Estimated by a model fitted to DFT

Crystal; Symmetry; Case; Theory; Remark; Result
baddeleyite-type HfO2; -; complex formed by vanadium in an interstitial position and titanium substituting for hafnium; ML-HSE06; shallow levels aren't counted; transition level ε(0/-) measured from the VBM 4.26 eV
α-quartz SiO2; P3_221; potassium–lithium defect pair (K(i)–Li(Si)); ML-estimated HSE06; shallow levels aren't counted; transition level ε(0/-) measured from the VBM 2.97 eV
2H-MoS2; P6_3/mmc; strontium–nitrogen defect pair (SrMo–NS); surrogate HSE06; shallow levels aren't counted; transition level ε(0/-) measured from the VBM 0.31 eV
β-Ga2O3; -; manganese–aluminum defect pair (Mn(i)–Al(Ga)); estimated HSE06; shallow levels aren't counted; transition level ε(3+/2+) measured from the VBM 1.37 eV
alpha-SnO; P4/nmm; vacancy–lanthanum defect pair (VO–LaSn); estimated HSE06; shallow levels aren't counted; transition level ε(0/-) measured from the VBM 0.55 eV
C-type Sc2O3; -; nitrogen–hafnium defect pair (NO–HfSc); ML-estimated HSE06; shallow levels aren't counted; transition level ε(+/0) measured from the VBM 1.66 eV
tetragonal SrTiO3; I4/mcm; Mg on Ti's site next to interstitial Cr; ML-predicted HSE06; shallow levels aren't counted; transition level ε(3+/+) measured from the VBM 0.57 eV
α-quartz GeO2; P3_121; sodium–magnesium defect pair (Na(i)–Mg(Ge)); ML-estimated HSE06; shallow levels aren't counted; transition level ε(+/0) measured from the VBM 1.86 eV
wurtzite GaN; P63mc; Fe on Ga's site next to Re on Ga's site; surrogate HSE06; shallow levels aren't counted; transition level ε(3+/2+) measured from the VBM 0.71 eV
HfSiO4; I41/amd; In on Hf's site next to N on O's site; ML-HSE06; shallow levels aren't counted; transition level ε(4+/3+) measured from the VBM 1.17 eV
cubic GaAs; -; titanium–arsenic defect pair (TiGa–AsGa); surrogate HSE06; shallow levels aren't counted; transition level ε(2+/+) measured from the VBM 0.35 eV
wurtzite ZnO; -; beryllium–fluorine defect pair (Be(i)–F(O)); estimated HSE06; shallow levels aren't counted; transition level ε(3+/+) measured from the VBM 2.22 eV
tetragonal rutile SnO2; -; cobalt–lutetium defect pair (Co(i)–Lu(Sn)); estimated HSE06; shallow levels aren't counted; transition level ε(+/0) measured from the VBM 2.54 eV
InGaZnO4; P2/m; nitrogen–arsenic defect pair (N(i)–As(O)), ordered alloy; ML-estimated HSE06; shallow levels aren't counted; transition level ε(-/2-) measured from the VBM 2.83 eV
alpha-Al2O3; R-3c; fluorine–calcium defect pair (FO–CaAl); surrogate HSE06; shallow levels aren't counted; transition level ε(2+/+) measured from the VBM 0.27 eV
h-BN; P6_3/mmc; nickel–molybdenum defect pair (Ni(i)–Mo(B)); estimated HSE06; shallow levels aren't counted; transition level ε(+/0) measured from the VBM 3.2 eV
Ge-I; -; nickel–vacancy defect pair (Ni(i)–V(Ge)); surrogate HSE06; shallow levels aren't counted; transition level ε(-/2-) measured from the VBM 0.36 eV
rock-salt MgO; -; chlorine–aluminum defect pair (ClO–AlMg); ML-predicted HSE06; shallow levels aren't counted; transition level ε(+/0) measured from the VBM 6.22 eV
diamond cubic Si; -; manganese–arsenic defect pair (Mn(i)–As(Si)); ML-HSE06; shallow levels aren't counted; transition level ε(2+/+) measured from the VBM 0.58 eV
ZrSiO4; I4_1/amd; silicon–rhenium defect pair (Si(i)–Re(Zr)); estimated HSE06; shallow levels aren't counted; transition level ε(+/0) measured from the VBM 4.8 eV
wurtzite AlN; P63mc; C on N's site next to interstitial Fe; estimated HSE06; shallow levels aren't counted; transition level ε(3+/2+) measured from the VBM 0.15 eV
cubic diamond (C); -; chromium–fluorine defect pair (Cr(i)–F(C)); ML-estimated HSE06; shallow levels aren't counted; transition level ε(+/0) measured from the VBM 2.25 eV
ordered Hf0.5Zr0.5O2; Pc; indium–copper defect pair (InHf–CuHf), ordered alloy; estimated HSE06; shallow levels aren't counted; transition level ε(0/-) measured from the VBM 0.96 eV
cubic Y2O3; Ia-3; phosphorus–hafnium defect pair (PY–HfY); ML-predicted HSE06; shallow levels aren't counted; transition level ε(2-/3-) measured from the VBM 5.22 eV
rutile TiO2; P42/mnm; Fe on Ti's site next to Si on O's site; surrogate HSE06; shallow levels aren't counted; transition level ε(7+/6+) measured from the VBM 0.14 eV
hexagonal La2O3; P-3m1; fluorine–chlorine defect pair (FO–ClO); ML-estimated HSE06; shallow levels aren't counted; transition level ε(-/2-) measured from the VBM 5.1 eV
ZnTe; F-43m; manganese–fluorine defect pair (Mn(i)–F(i)); ML-HSE06; shallow levels aren't counted; transition level ε(0/-) measured from the VBM 1.89 eV
zinc-blende GaP; -; tin–sulfur defect pair (SnGa–SP); estimated HSE06; shallow levels aren't counted; transition level ε(2+/0) measured from the VBM 1.79 eV
Si2N2O; Cmc2_1; hydrogen–beryllium defect pair (H(i)–Be(Si)); ML-predicted HSE06; shallow levels aren't counted; transition level ε(+/0) measured from the VBM 0.18 eV
rhombohedral LaAlO3; -; hydrogen–germanium defect pair (H(i)–Ge(Al)); ML-estimated HSE06; shallow levels aren't counted; transition level ε(2+/0) measured from the VBM 4.04 eV
wurtzite BeO; P6_3mc; scandium–hafnium defect pair (ScBe–HfBe); estimated HSE06; shallow levels aren't counted; transition level ε(2-/3-) measured from the VBM 9.26 eV
monoclinic ZrO2; P2_1/c; hydrogen–carbon defect pair (H(i)–C(Zr)); ML-HSE06; shallow levels aren't counted; transition level ε(-/3-) measured from the VBM 4.56 eV